Values estimated by a neural network (not first-principles results)

We ran ML-DFT (r2SCAN) on a (100)-oriented surface of C₁₃H₉BrOS (space group P2₁) and found that its surface energy σ is 0.03 J/m².
We ran ML-DFT (r2SCAN) on RuNiBa₂Te₆ (space group P2₁2₁2) and found that its E_f is -0.89 eV atom⁻¹.
We ran an ML model of a learned potential on glassy Se₀.₇₄Si₀.₁₆Ge₀.₁ and found that its mass density (ρ) is 3.47 g cm⁻³.
When RuSn₆La₁₇O₃₆ (space group P1) is calculated with ML-hybrid DFT (HSE06), the predicted band gap is 2.18 eV.
When Pd₄Ge (space group C222₁) is calculated with ML-DFT (r2SCAN), the bare plasma frequency ω_pl is 4.01 eV.
We ran ML-HSE06 + SOC on Zn0.8125Mg0.1875S0.0625Se0.9375/AlAs on Si0.5Ge0.5(110) (remark: this method failed a lab check) and found that its conduction-band edge of the second layer above that of the first layer is 0.02 eV.
We ran ML-RPBE on the (001) surface of ZrSi (space group Pnma) and found that its RPBE adsorption energy of H is -0.17 eV.
When the Pd₂CoSe₄ bilayer is calculated with ML-r2SCAN+rVV10 (remark: this method failed a lab check), the work of adhesion is 0.575 J/m².
We ran ML-DFT (r2SCAN) on the (001) surface of YFeGe (space group Cmcm) and found that its surface energy σ is 1.46 J/m².
When a nitrogen substitutional on sulfur in ordered Cd₀.₅Zn₀.₅S (space group P4̄m2) is calculated with ML-r2SCAN with HSE06 band edges (remark: further charges may be stable), the trap level E_t − E_v (0/-1) is 0.60 eV.
We ran ML-DFT (r2SCAN) on glassy Al₀.₆₆Ge₀.₂₂Ti₀.₁₂O₁.₆₇ (remark: a learned potential made the glass) and found that its low-frequency dielectric constant is 9.9.
When glassy Si₀.₄₁Hf₀.₃₅La₀.₂₄O₁.₈₈ is calculated with ML-r2SCAN+rVV10 (remark: a learned potential made the glass), the ΔE_f is -3.44 eV atom⁻¹.
We ran ML-DFT (r2SCAN) on PdNiV (space group Pmmn) and found that its bare plasma frequency ω_pl is 3.72 eV.
When silicon(110) with a Hf₅Si₃ overlayer, with interfacial Mg is calculated with ML-r2SCAN with HSE06 band edges (remark: this method failed a lab check), the n-type Schottky barrier height is 0.36 eV.
We ran ML-PBE0 on SrMnAsF (space group I41/acd) and found that its E_f is -2.16 eV atom⁻¹.
When a zirconium dodecaboride (100) [Fm3̄m]/thallium bismuth sulfide (101̄4) [R3̄m] Schottky contact is calculated with ML-r2SCAN+rVV10 with HSE06 band edges (remark: this method failed a lab check), the n-type Schottky barrier height is -0.42 eV.
When a neutral sulfur vacancy defect in HfInSbS₅ (space group Pnma) (in the sulfur-rich limit) is calculated with ML-r2SCAN+rVV10, the E_f is 1.71 eV.
When the junction between calcium hafnate and La₀.₅Y₀.₅Al₀.₂₅Sc₀.₇₅O₃ on a (001) Ba₀.₅Ca₀.₅GeO₃ substrate is calculated with an ML model of a dielectric-dependent hybrid + SOC (remark: this method failed a lab check), the valence-band edge of the first layer above that of the second layer is -0.47 eV.
When Fm-3m Au(100) on Pca21 CoAsS(010), fit 3 is calculated with ML-r2SCAN+rVV10 with HSE06 band edges (remark: this method failed a lab check), the n-type Schottky barrier height is 0.83 eV.
When Ni migration by the vacancy mechanism in Ni (space group P63/mmc) (path: the easiest) is calculated with ML-r2SCAN on a learned potential's paths, the diffusion energy barrier is 0.94 eV.
When a (100)-oriented surface of Co₄TaSc (space group F4̄3m) is calculated with ML-DFT (r2SCAN), the surface energy σ is 2.51 J/m².
We ran ML-r2SCAN+U on ScYb₂Na₃O₆ (space group C2/m) and found that its E_f is -2.96 eV atom⁻¹.
When Zr3Fe on amorphous ZrO2 is calculated with ML-DFT (r2SCAN) (remark: a learned potential made the glass; this method failed a lab check), the Φ_m,eff is 3.69 eV.
We ran ML-r2SCAN+rVV10 on zinc tungstate (010) [P2/c] on a cadmium selenide (112̄0) [P6₃mc] substrate (remark: this method failed a lab check) and found that its interfacial work of separation is 0.41 J/m².